Rough figures, taken from calculations and perturbed at random.

The approximate HSE06+SOC prediction for the E_seg relative to the bulk of a-Ti0.50Si0.50/Si contact sample #7 with Si-site P in the film (site #1, neighbors 3 × Ti, 2 × Si) is about -1.24 eV.
At the approximate HSE06 level, the binding energy of the complex ((C_Ga-P_N)^{•} formed from C_Ga^{•} + P_N^{×}, energy released on pairing) for the (C_Ga–P_N) defect complex in wurtzite GaN (remark: C_Ga–P_N(+1) can rearrange into a lower defect; C_Ga–P_N can rearrange into a lower defect) is 1.37 eV.
[approximate r2SCAN] The Em (3D) for migration of the Sb interstitial in zinc-blende ZnSe (q=+1) is about 0.20 eV.
Going by approximate HSE06, the binding energy of the complex (EF at midgap, energy released on pairing) for the (Al_Zr–La_Zr) defect complex in ordered Hf0.5Zr0.5O2 (Pc, monoclinic, ordered arrangement of the alloy atoms) should be 0.5 eV.
The table lists the approximate HSE06 metastable trap depth Ec − Et (5+/4+) for the (C_O–Ga_Zr) defect complex in monoclinic ZrO2 (P2_1/c, monoclinic) (remark: the host may rearrange around C_O–Ga_Zr(+5); C_O–Ga_Zr(+5) may not be converged) as about 2.35 eV.
For B for Ge in plane 3 (site 5, with 2 Ge and 2 Si as neighbours) at a contact of amorphous Ti0.50(Si,Ge)0.50 on Si0.5Ge0.5, wide sample 7, we find the approximate HSE06+SOC electron Schottky barrier shift ΔφBn to be about 0.35 eV.
The metastable trap depth Ec − Et (6+/5+) obtained with approximate HSE06 for the N_O defect in anatase (TiO2) is 3.0 eV.
Modelling Al on Si's site next to Te on Si's site in diamond cubic Si (Fd-3m) with approximate HSE06, one finds that the binding energy of the complex (neutral pair from neutral constituents, energy released on pairing) is 1.89 eV.
Turning to an interfacial C_Ge or C_Si defect in the Si0.5Ge0.5/Si(111) heterostructure (1.95 × 10¹⁴ atoms per square centimeter) (remark: the alloy is an ordered stand-in), the approximate r2SCAN substitutional dopant energy in the sixth silicon atomic layer from the interface, referenced to the primary interface site amounts to about 0.11 eV.
This section concerns Mn migration by the vacancy mechanism in TaN (P-6m2, WC-type, on Ta's site, paired with a vacancy of Ta), whose migration barrier within the (0 0 1) plane in approximate r2SCAN is about 2.99 eV.
